Surrogate-model predictions

The Sr_Ga–V_O pair in beta-Ga2O3 in C2/m was studied in ML-predicted DFT-HSE06, where its association energy (Sr_Ga^-1 + V_O^+2 → (Sr_Ga–V_O)^+1, energy released on pairing) equals 1.77 eV.
Within surrogate DFT-HSE06, copper diffusing interstitially in rutile SnO2 in P4_2/mnm (charge state +3) is found to have a migration barrier of 0.49 eV.
Within ML-estimated DFT-HSE06, the Cu_i–Cu_i pair in 4H-SiC in P6_3mc (remark: shallow levels aren't counted) is found to have a (+2/0) thermodynamic transition level above the valence band edge of 1.98 eV.
Mn migration by the interstitial mechanism in MgO in Fm-3m (rock-salt, charge +3) was studied in surrogate DFT-r2SCAN, where its migration barrier equals 0.87 eV.
Within ML-DFT-r2SCAN, vanadium diffusing interstitially in wurtzite ZnO in P6_3mc (charge state +5) is found to have a migration barrier of 1.65 eV.
The Ba_Si–Nb_Si pair in sinoite (Si2N2O) was studied in surrogate DFT-HSE06, where its association energy (Ba_Si^-2 + Nb_Si^+1 → (Ba_Si–Nb_Si)^-1, energy released on pairing) equals 1.82 eV.
The In_Zn–Mn_i pair in zinc-blende ZnSe in F-43m was studied in ML-predicted DFT-HSE06 (remark: shallow levels aren't counted), where its (+3/+2) thermodynamic transition level above the valence band edge equals 0.2 eV.
Rhenium diffusing interstitially in monoclinic ZrO2 in P2_1/c (charge state +5) was studied in ML-estimated DFT-HSE06, where its migration barrier equals 2.61 eV.
Within estimated DFT-HSE06, the Al_Zr–Mn_i pair in ordered Hf0.5Zr0.5O2 in Pc (ordered alloy) is found to have an association energy (Al_Zr^-1 + Mn_i^-2 → (Al_Zr–Mn_i)^-3, energy released on pairing) of 0.15 eV.
Within ML-predicted DFT-HSE06, the Cu_i–H_i pair in monoclinic HfO2 in P2_1/c is found to have an association energy (Fermi level in the middle of the gap, energy released on pairing) of 0.02 eV.
Within ML-predicted DFT-HSE06, C on Te's site next to interstitial Li in ZnTe in F-43m is found to have an association energy (C_Te^-2 + Li_i^+1 → (C_Te–Li_i)^-1, energy released on pairing) of 0.9 eV.
Diffusion of the Br_O-V_O complex in bixbyite In2O3 in Ia-3 (charge state +1) was studied in surrogate DFT-HSE06, where its migration barrier equals 2.64 eV.
Within estimated DFT-HSE06, the Ga_O–Li_Si pair in ZrSiO4 in I4_1/amd (remark: shallow levels aren't counted) is found to have a (+2/+1) thermodynamic transition level above the valence band edge of 2.99 eV.
Within estimated DFT-HSE06, the I_As–V_As pair in zinc-blende GaAs is found to have an association energy (I_As^+2 + V_As^-1 → (I_As–V_As)^+1, energy released on pairing) of 1.05 eV.
The Fe_i–Si_i pair in c-Si was studied in ML-DFT-HSE06, where its association energy (Fe_i^0 + Si_i^-1 → (Fe_i–Si_i)^-1, energy released on pairing) equals 1.55 eV.
Within surrogate DFT-r2SCAN, tin diffusing interstitially in cuprite Cu2O in Pn-3m (charge state +2) is found to have a migration barrier of 0.57 eV.